Surrogate-model predictions

At the ML-estimated r2SCAN+rVV10 level, cubic Fe4N(110) grown on γ-AgI(110) (remark: this method failed a lab check: work of separation) shows an ideal work of separation of 1.38 J/m^2.